This document contains no calculations or measurements, only machine-learned estimates of what each named method would give. Some random noise has been added.

For interstitial Ag next to interstitial Na in ZrSiO4 (I41/amd), the ML-HSE06 hybrid DFT binding energy of the complex (neutral pair from neutral constituents, energy released on pairing) is 0.9 eV.
Our ML-HSE06 hybrid DFT estimate of the binding energy E_b (positive if bound) for neutral pair from neutral constituents for a pair made of bromine replacing oxygen and carbon replacing oxygen (Br_O–C_O) in rutile (TiO2) is 1.9 eV.
For oxygen-site tellurium adjacent to interstitial hafnium in ferroelectric orthorhombic HfO2, ML-HSE06 hybrid DFT gives the binding energy (positive if they attract) (between neutral defects) as about 1.0 eV.
For the total neutral-cluster binding energy for a single P3AsV defect in α-germanium, the ML-HSE06 hybrid DFT value is 5.81 eV.
The short answer is that the ML-HSE06 hybrid DFT total binding energy for a vacancy whose nearest neighbours include one S and three Sb in diamond cubic elemental silicon (remark: all defects neutral) is 7.60 eV.
If ML-r2SCAN meta-GGA is used for Ni at an interstitial site at the interface of Sr5Ge3 (relaxed from COD 8101451) on Ge(110) (remark: an idealized interface), the resulting interface segregation energy is -1.5 eV.
The ML-r2SCAN meta-GGA work of separation (relaxed separated slabs minus the joined interface, per unit area, with the impurity on its preferred side) for Tl(0001) bonded to MoB2(01-12) (rhombohedral MoB2 type) with a sheet density of 1.4e15 O atoms per cm² in between (remark: not checked against measurements) is 1.2 J/m2.
When Se on a host lattice site at the interface of Ge(001) with an overlayer of Cd (remark: an idealized interface) is treated with ML-r2SCAN meta-GGA, the bulk-to-interface transfer energy (dopant energy at the best interface site minus that in the semiconductor) is -2.2 eV.
According to ML-HSE06 hybrid DFT, the complex binding energy (energy released on pairing) for neutral defects for the (Pdᵢ + Naᵢ) complex in zinc-blende Si₀.₅Ge₀.₅ (ordered arrangement of the alloy atoms) equals 0.69 eV.
For the K(110)-on-TaN-terminated TaN(10-11) (tungsten carbide structure) interface carrying Cl at 5.7 atoms per nm² (remark: not checked against measurements), the relaxed separation work expected from ML-r2SCAN meta-GGA is about 0.51 J/m2.
For Fe(110) on MgSiN2(100) (β-NaFeO2 type) with 1.1e15 atoms/cm² of S trapped beneath the film (remark: this method failed its lab check), we find the ML-r2SCAN+rVV10 relaxed film-substrate work of separation to be 0.64 J/m2.
This section concerns the $\mathrm{Mn_{i}}$–$\mathrm{Cu_{i}}$ center in zinc-blende SiGe (#216, chemically ordered alloy), whose E$_{bind}$ for neutral pair from neutral constituents (energy released on pairing) in ML-HSE06 hybrid DFT is about 0.67 eV.
